Estimated by a model fitted to DFT

wurtzite AlN, interstitial Ti diffusion, 3+ charge state / ML-r2SCAN / migration barrier: 2.03 eV
alpha-Al2O3 (R-3c), Li on Al's site next to interstitial Cr / surrogate HSE06 / binding energy (positive if they attract) (between neutral defects): 8.83 eV
wurtzite GaN, complex of a substitutional Na impurity at the Ga site and a N-site vacancy (Na<sub>Ga</sub>–V<sub>N</sub>) / ML-predicted HSE06 / binding energy (positive if they attract) (Na_Ga(-2) + v_N(+1) → Na_Ga–v_N(-1)): 2.09 eV
diamond cubic Si, complex of Ag on a lattice site and Se on a lattice site (Ag<sub>Si</sub>–Se<sub>Si</sub>) / ML-predicted HSE06 (remark: shallow levels aren't counted) / transition level above valence band (0/-1): 0.96 eV
HfZrO4 (Pc), Sc on Hf's site next to interstitial Li, an ordered alloy / estimated HSE06 (remark: shallow levels aren't counted) / transition level above valence band (+1/0): 0.53 eV
monoclinic HfO<sub>2</sub>, complex of a substitutional Cu impurity at the Hf site and a Hf-site vacancy (Cu<sub>Hf</sub>–V<sub>Hf</sub>) / ML-estimated HSE06 (remark: shallow levels aren't counted) / transition level above valence band (-4/-5): 2.48 eV
rocksalt MgO, complex of a substitutional C impurity at the O site and a substitutional S impurity at the O site (C<sub>O</sub>–S<sub>O</sub>) / ML-predicted HSE06 (remark: shallow levels aren't counted) / transition level above valence band (-1/-2): 4.35 eV
3C-SiC, diffusion of C-site Ru via C vacancies, 2+ charge state / ML-estimated HSE06 / migration barrier: 6 eV
monoclinic ZrO<sub>2</sub> (P2<sub>1</sub>/c, No. 14), complex of a substitutional C impurity at the Zr site and a substitutional C impurity at the Zr site (C<sub>Zr</sub>–C<sub>Zr</sub>) / ML-estimated HSE06 / binding energy (positive if they attract) (C_Zr(+1) + C_Zr(+1) → C_Zr–C_Zr(+2)): 1.58 eV
In2O3 (Ia-3), B migration by the interstitial mechanism, bixbyite, charge +1 / estimated HSE06 / migration barrier: 1.82 eV
wurtzite ZnO (P63mc), Cd on Zn's site next to Sb on Zn's site / ML-HSE06 / binding energy (positive if they attract) (Fermi level at mid-gap): 0.1 eV
β-Ga<sub>2</sub>O<sub>3</sub> (C2/m, No. 12), complex of a substitutional Cu impurity at the Ga site and an interstitial Li atom (Cu<sub>Ga</sub>–Li<sub>i</sub>) / surrogate HSE06 (remark: shallow levels aren't counted) / transition level above valence band (0/-1): 2.21 eV
C (Fd-3m, No. 227), complex of Mg on a lattice site and Pd on a lattice site (Mg<sub>C</sub>–Pd<sub>C</sub>) / surrogate HSE06 (remark: shallow levels aren't counted) / transition level above valence band (-1/-2): 4.9 eV